Crystal; Space group; Theory; L*
RuTi3As4; P3m1; ML-r2SCAN; 75.2
Ca₂La₄Al₅In₃Ge₂; Cmmm; ML-r2SCAN; 78.0
LaYNiPd; Amm2; ML-r2SCAN; 77.7
ZrZnIrIn; P-3m1; ML-r2SCAN; 74.7
Ta₄CuGe; I422; ML-r2SCAN; 75.8
NiPtBi; C2/m; ML-r2SCAN; 81.5
Nd₃Al₂GeSi; Imm2; ML-r2SCAN; 73.3
Tm₂Au₂In; P4/mbm; ML-r2SCAN; 79.2
LaScRuIn; P4mm; ML-r2SCAN; 78.2
La₈RuAu₂; C2/m; ML-r2SCAN; 83.4
Mg₃Hg₂As₄; C2/m; ML-r2SCAN; 68.9
InNiGa; P2₁3; ML-r2SCAN; 82.4
HgZnO₂; I-42d; ML-r2SCAN; 48.8
CaLaSnGa; P4mm; ML-r2SCAN; 79.8
Ti₄PdZn₅; P4/mmm; ML-r2SCAN; 77.7
YZn₃In₆Si₂Ag₁₀; Cmmm; ML-r2SCAN; 87.5
Ag₂In₈Ga₃; Cmmm; ML-r2SCAN; 93.8
LaAuZnAl₂; I-4m2; ML-r2SCAN; 78.5
La₂PrGa₄Cu₃; P6₃/mmc; ML-r2SCAN; 77.1
Li3Ru2CuSn3; P-62m; ML-r2SCAN; 74.2
Y₂Mg₂Ag₃; C2/m; ML-r2SCAN; 82.0
Sr₈Rh₃Ag; R-3m; ML-r2SCAN+rVV10; 76.6
Fe₆SnAsN₂; Amm2; ML-r2SCAN; 76.3
PdFe2Ir2; C2/m; ML-r2SCAN; 85.0